Estimated by a model fitted to DFT

Calculations on Ta on Hf's site next to W on Hf's site in monoclinic HfO2 (P21/c) with estimated HSE06 yield a pairing energy ((Ta_Hf–W_Hf)× formed from Ta_Hf× + W_Hf×, isolated defects minus complex) of 0.11 eV. Calculations on B on C's site next to Sc on C's site in 3C-SiC (F-43m) with ML-predicted HSE06 yield a pairing energy ((B_C–Sc_C)× formed from B_C′ + Sc_C•, isolated defects minus complex) of 1.13 eV. With ML-predicted HSE06, we obtain for the Ag-Hf pair (Ag_In–Hf_In) in c-In₂O₃ a pairing energy (Fermi level at the host's own trapped hole's level, isolated defects minus complex) of -0.16 eV. With estimated HSE06, we obtain for the Cu-Ni pair (Cuᵢ–Niᵢ) in zinc-blende GeSi (chemically ordered alloy) a pairing energy ((Cuᵢ–Niᵢ)′ formed from Cuᵢ′ + Niᵢ×, isolated defects minus complex) of 0.39 eV. Calculations on the Se-Fe pair (Se_Si–Feᵢ) in Si with ML-predicted HSE06 yield a pairing energy (Fermi level at the valence band maximum, isolated defects minus complex) of -0.38 eV. With estimated HSE06, we obtain for the Sr-vacancy pair (Sr_Ga–V_N) in GaN a pairing energy ((Sr_Ga–V_N)•• formed from Sr_Ga× + V_N••, isolated defects minus complex) of 2.73 eV. With surrogate HSE06, we obtain for the Cl-C pair (Cl_O–Cᵢ) in OZn a pairing energy (neutral pair from neutral constituents, isolated defects minus complex) of -0.19 eV. Calculations on the As-Mo pair (As_Al–Mo_Al) in theta-Al₂O₃ with ML-predicted HSE06 yield a pairing energy (neutral pair from neutral constituents, isolated defects minus complex) of 0.26 eV. With ML-predicted HSE06, we obtain for the In-Cu pair (In_Sn–Cuᵢ) in cassiterite (O₂Sn) a pairing energy ((In_Sn–Cuᵢ)•• formed from In_Sn× + Cuᵢ••, isolated defects minus complex) of 1.18 eV. With ML-HSE06, we obtain for the Ca-Si pair (Ca_Ga–Si_Ga) in AsGa a pairing energy ((Ca_Ga–Si_Ga)× formed from Ca_Ga′ + Si_Ga•, isolated defects minus complex) of 0.38 eV. With estimated HSE06, we obtain for the C-La pair (C_B–La_B) in hexagonal BN a pairing energy (Fermi level at the valence band maximum, isolated defects minus complex) of -0.17 eV. With ML-HSE06, we obtain for a vacancy on the N sublattice next to the vanadium interstitial in β-N₄Si₃ a pairing energy ((V_N–vanadiumᵢ)′′ formed from V_N′ + vanadiumᵢ′, isolated defects minus complex) of 3.5 eV.